Calculated results with some random noise added

Calculations on Nb at a Hf site paired with Y substituting for Hf in monoclinic HfO2 with approximate HSE06 yield a binding energy associated with Nb_Hf(+1) + Y_Hf(-1) → Nb_Hf–Y_Hf(0) of 0.4 eV.